Neural-network predictions for materials that may not exist (not calculations)

ML-r²SCAN with HSE06 band edges predicts that Nb2Se3 on InGaAs2(110) (remark: this method failed a lab check) has a Schottky barrier height for holes of 0.48 eV. ML-r²SCAN with HSE06 band edges gives a Ti5Ge3 contact to Si (111) (remark: this method failed a lab check) a Schottky barrier height for holes of 0.76 eV. ML-r²SCAN with HSE06 band edges predicts that a NbB contact to InGaAs2 (001) (remark: this method failed a lab check) has a Schottky barrier height for holes of 0.52 eV. ML-r²SCAN with HSE06 band edges gives IrSn on 3C-SiC(001) (remark: this method failed a lab check) a Schottky barrier height for holes of 1.47 eV. ML-r²SCAN with HSE06 band edges gives a Pd contact to ZnO (10-10) (remark: this method failed a lab check) a Schottky barrier height for holes of 1.93 eV. ML-r²SCAN with HSE06 band edges gives a TiB contact to Si (110), with Ti segregated at the interface (remark: this method failed a lab check) a Schottky barrier height for holes of 0.69 eV. ML-r²SCAN with HSE06 band edges predicts that a NiZn contact to Si (110), with Mo segregated at the interface (remark: this method failed a lab check) has a Schottky barrier height for holes of 0.65 eV. ML-r²SCAN with HSE06 band edges gives a PtPb4 contact to ZnO (10-10) (remark: this method failed a lab check) a Schottky barrier height for holes of 2.44 eV. ML-r²SCAN with HSE06 band edges predicts that a TiSb2 contact to H-terminated diamond (110) (remark: this method failed a lab check) has a Schottky barrier height for holes of 0.36 eV. ML-r²SCAN with HSE06 band edges predicts that a ScRh3 contact to Ga2AsP (110) (remark: this method failed a lab check) has a Schottky barrier height for holes of 0.82 eV. ML-r²SCAN with HSE06 band edges gives YCu5 on O-terminated diamond(001) (remark: this method failed a lab check) a Schottky barrier height for holes of 1.58 eV. ML-r²SCAN with HSE06 band edges predicts that TiNi on diamond(001) (remark: this method failed a lab check) has a Schottky barrier height for holes of 1.37 eV. ML-r²SCAN with HSE06 band edges gives a TiAl3 contact to AlGaN2 (10-10) (remark: this method failed a lab check) a Schottky barrier height for holes of 2.79 eV. ML-r²SCAN with HSE06 band edges gives ZrNi2Ga on GaN(10-10) (remark: this method failed a lab check) a Schottky barrier height for holes of 2.34 eV. ML-r²SCAN with HSE06 band edges predicts that IrO2 on SiGe(110) (remark: this method failed a lab check) has a Schottky barrier height for holes of 0.33 eV. ML-r²SCAN with HSE06 band edges gives a NbCrN contact to Si (111) (remark: this method failed a lab check) a Schottky barrier height for holes of 0.67 eV. ML-r²SCAN with HSE06 band edges predicts that a ScSb contact to AlN (0001) (remark: this method failed a lab check) has a Schottky barrier height for holes of 3.22 eV. ML-r²SCAN with HSE06 band edges gives a Hf5Sn3 contact to Si (001), with W segregated at the interface (remark: this method failed a lab check) a Schottky barrier height for holes of 0.81 eV. ML-r²SCAN with HSE06 band edges gives a WB2 contact to 4H-SiC (0001) (remark: this method failed a lab check) a Schottky barrier height for holes of 2.11 eV. ML-r²SCAN with HSE06 band edges predicts that V2Ga5 on SiGe(110) (remark: this method failed a lab check) has a Schottky barrier height for holes of 0.31 eV. ML-r²SCAN with HSE06 band edges gives ZrTe3 on AlGaN2(0001) (remark: this method failed a lab check) a Schottky barrier height for holes of 3.32 eV. ML-r²SCAN with HSE06 band edges gives a ScAu contact to AlGaSb2 (001) (remark: this method failed a lab check) a Schottky barrier height for holes of 0.56 eV. ML-r²SCAN with HSE06 band edges predicts that a NiSi contact to GaN (000-1) (remark: this method failed a lab check) has a Schottky barrier height for holes of 2.76 eV. ML-r²SCAN with HSE06 band edges predicts that a RhGa contact to AlSb (001) (remark: this method failed a lab check) has a Schottky barrier height for holes of 0.54 eV. ML-r²SCAN with HSE06 band edges gives a Mg contact to GaN (0001) (remark: this method failed a lab check) a Schottky barrier height for holes of 2.36 eV. ML-r²SCAN with HSE06 band edges predicts that an YB12 contact to AlGaAs2 (001) (remark: this method failed a lab check) has a Schottky barrier height for holes of 1.00 eV. ML-r²SCAN with HSE06 band edges predicts that a Ti5Ge3 contact to β-Ga2O3 (100) (remark: this method failed a lab check) has a Schottky barrier height for holes of 4.09 eV. ML-r²SCAN with HSE06 band edges gives a ScSi contact to diamond (110) (remark: this method failed a lab check) a Schottky barrier height for holes of 1.03 eV. ML-r²SCAN with HSE06 band edges gives WIr on Si(110) (remark: this method failed a lab check) a Schottky barrier height for holes of 0.53 eV. ML-r²SCAN with HSE06 band edges gives HfIr3 on α-Ga2O3(0001) (remark: this method failed a lab check) a Schottky barrier height for holes of 4.05 eV. ML-r²SCAN with HSE06 band edges predicts that Sc5Si3 on Si(001), with segregated Ca (remark: this method failed a lab check) has a Schottky barrier height for holes of 0.98 eV. ML-r²SCAN with HSE06 band edges gives a Fe3N contact to CdSe (0001) (remark: this method failed a lab check) a Schottky barrier height for holes of 1.63 eV.